Estimated by a model fitted to DFT

{"compound": "inverse perovskite Ti3AlN(110)/tetragonal Nb3Si(110)", "method": "ML-r2SCAN+rVV10", "work of separation [J/m²]": 4.33}
{"compound": "orthorhombic HfSi(001)/tetragonal Ir3Si(101)", "method": "ML-r2SCAN+rVV10", "work of separation [J/m²]": 3.95}
{"compound": "tetragonal CuInS2(103)/tetragonal La2Pd2O5(100)", "method": "ML-r2SCAN+rVV10", "work of separation [J/m²]": 1.32}
{"compound": "orthorhombic SrHfO3(010)/tetragonal CdGeAs2(100)", "method": "ML-r2SCAN+rVV10", "work of separation [J/m²]": 1.2}
{"compound": "P4/mmm TiAl(101) on Pnma SrIn2O4(001)", "method": "ML-r2SCAN+rVV10", "remark": "this method failed a lab check: work of separation", "work of separation [J/m²]": 2.42}
{"compound": "rhombohedral KPrO2(10-14)/monoclinic Cu2SiSe3(010)", "method": "ML-r2SCAN+rVV10", "work of separation [J/m²]": 0.78}
{"compound": "hexagonal YCu5(10-10)/orthorhombic SrCO3(100)", "method": "ML-r2SCAN+rVV10", "remark": "this method failed a lab check: work of separation", "work of separation [J/m²]": 1.05}
{"compound": "face-centered cubic Pt(100)/CaF2-type NiSi2(110)", "method": "ML-r2SCAN+rVV10", "work of separation [J/m²]": 4.47}
{"compound": "tetragonal Ti2N(110)/hexagonal Ta2GaC(0001)", "method": "ML-r2SCAN+rVV10", "work of separation [J/m²]": 4.1}
{"compound": "tetragonal Ba2ZnN2(101)/cotunnite-type BaH2(001)", "method": "ML-r2SCAN+rVV10", "work of separation [J/m²]": 1.22}
{"compound": "hexagonal HfB2(10-11)/orthorhombic YGe3(001)", "method": "ML-r2SCAN+rVV10", "work of separation [J/m²]": 2.41}
{"compound": "I4/mcm V5Si3(110) on Fm-3m BaS(100)", "method": "ML-r2SCAN+rVV10", "remark": "this method failed a lab check: work of separation", "work of separation [J/m²]": 1.16}
{"compound": "cubic BaZrO3(110)/orthorhombic GdAlO3(100)", "method": "ML-r2SCAN+rVV10", "work of separation [J/m²]": 1.79}
{"compound": "hexagonal NiSb(10-11)/tetragonal CuGaS2(110)", "method": "ML-r2SCAN+rVV10", "remark": "this method failed a lab check: work of separation", "work of separation [J/m²]": 1.28}
{"compound": "W-ended CuAl2-structured W2B(001)/AgMg(110) interface", "method": "ML-r2SCAN+rVV10", "remark": "this method has passed no lab check, and failed one on pairs that react", "work of separation [J/m²]": 3.25}
{"compound": "body-centered cubic Nb(100)/cubic YSe(100)", "method": "ML-r2SCAN+rVV10", "work of separation [J/m²]": 1.82}